Task: estimate the ML-DFT-r2SCAN result for Ta$_4$ZnN$_3$ (P6$_3$/mmc).
Answer: crystallographic density D$_x$ 14.4 g/cm3

Q: What does ML-DFT-r2SCAN give for triclinic CaGe$_2$O$_5$?
A: The crystallographic density D$_x$ is 4.91 g/cm3.

Task: estimate the ML-DFT-r2SCAN result for Hf$_3$WN$_6$ (P$\bar{3}$1c).
Answer: crystallographic density D$_x$ 10.8 g/cm3

Task: estimate the ML-DFT-r2SCAN result for Zn2Sn3Ta2O13 (P21/c).
Answer: crystallographic density D$_x$ 7.57 g/cm3

Task: estimate the ML-DFT-r2SCAN result for Ca$_2$Pd$_3$AgCu$_4$ (P$\bar{4}$m2).
Answer: crystallographic density D$_x$ 7.37 g/cm3

Task: estimate the ML-DFT-r2SCAN result for K3NaCo2F9 (P-3m1).
Answer: crystallographic density D$_x$ 3.48 g/cm3

Task: estimate the ML-DFT-r2SCAN result for Ag$_{16}$Mn$_7$Ga$_8$SnF$_{56}$ (C2/m).
Answer: crystallographic density D$_x$ 5.36 g/cm3

Task: estimate the ML-DFT-PBEsol result for Ti$_3$CN$_2$ (C2/c).
Answer: crystallographic density D$_x$ 5.25 g/cm3

Task: estimate the ML-r2SCAN+U+rVV10 result for MgBi$_2$O$_3$F$_2$ (P$\bar{1}$).
Answer: crystallographic density D$_x$ 7.85 g/cm3

Q: What does ML-DFT-HSE06 give for Cu$_3$P$_2$O$_8$ (P$\bar{1}$)?
A: The crystallographic density D$_x$ is 4.34 g/cm3.

Task: estimate the ML-DFT-r2SCAN result for PdOs$_6$Au (P4/mmm).
Answer: crystallographic density D$_x$ 19.5 g/cm3

Task: estimate the ML-DFT-r2SCAN result for CuAg$_2$Ru$_2$Rh (I4mm).
Answer: crystallographic density D$_x$ 11.2 g/cm3